crystal; symmetry; functional; rigidity modulus [GPa]
rubidium molybdate; Fd-3m; ML-r²SCAN; 13.8